Estimated by a model fitted to DFT

I-42m Cu2CdGeSe4(103) covered by Pm-3m Pd3Sn(110); ML-r2SCAN+rVV10 (remark: this method failed a lab check: work of separation); ideal work of separation: 1.5 J/m^2
Fm-3m Cu(111) on F-43m NiMnSb(111); ML-r2SCAN+rVV10; ideal work of separation: 2.8 J/m^2
Fm-3m NaI(110) covered by Fm-3m Pt(110); ML-r2SCAN+rVV10 (remark: this method failed a lab check: work of separation); ideal work of separation: 1 J/m^2
NiAl(110) coating on KCl(110); ML-r2SCAN+rVV10 (remark: this method failed a lab check: a work of adhesion's change between two substrates); ideal work of separation: 0.4 J/m^2
Immm K2PtS2(001) covered by R-3m PtCoO2(0001); ML-r2SCAN+rVV10 (remark: this method failed a lab check: work of separation); ideal work of separation: 1.3 J/m^2
Fm-3m Ag(111) on Pnma Ni3B(010); ML-r2SCAN+rVV10; ideal work of separation: 3.2 J/m^2
Ce(111) on SrO-ended SrTiO3(001) (cubic perovskite structure); ML-r2SCAN+rVV10 (remark: this method failed a lab check: a work of adhesion's change between two substrates); ideal work of separation: 1.6 J/m^2
Im-3m Nb(110) covered by P6_3/mmc Zr2InN(0001); ML-r2SCAN+rVV10; ideal work of separation: 4 J/m^2